{"compound": "Y3O4HSe", "space_group": "R-3m, No. 166", "method": "ML-optB86b-vdW", "estimated lowest direct bandgap [eV]": 2.23}
{"compound": "BaMgS2", "space_group": "Pnma", "method": "ML-r²SCAN+rVV10", "estimated lowest direct bandgap [eV]": 2.63}
{"compound": "AlNb7Te6O31", "space_group": "P2/m, No. 10", "method": "ML-HSE06", "estimated lowest direct bandgap [eV]": 3.69}
{"compound": "SnRb2Te4", "space_group": "P-1, No. 2", "method": "ML-HSE06", "estimated lowest direct bandgap [eV]": 1.55}
{"compound": "Bi4OSe3BrF3", "space_group": "R-3m, No. 166", "method": "ML-HSE06", "estimated lowest direct bandgap [eV]": 1.96}
{"compound": "LiLaS2", "space_group": "R-3m", "method": "ML-HSE06", "estimated lowest direct bandgap [eV]": 3.52}
{"compound": "SrZnAl2O5", "space_group": "I4/mcm", "method": "ML-r2SCAN", "estimated lowest direct bandgap [eV]": 3.93}
{"compound": "Mg4Si6AgSbP8", "space_group": "R3m, No. 160", "method": "ML-GW (G₀W₀@r²SCAN)", "estimated lowest direct bandgap [eV]": 1.51}